Calculated results with some random noise added

crystal & case & theory & result \\
\hline
4H-silicon carbide & pair made of O replacing C and O replacing C & approximate HSE06 & pair binding energy (energy released on pairing) for (O_C–O_C)•• from O_C• + O_C• 1.37 eV \\
hexagonal lanthanum oxide & pair made of N replacing O and a H interstitial defect & approximate HSE06 & pair binding energy (energy released on pairing) for Fermi level at the conduction band minimum 0.2 eV \\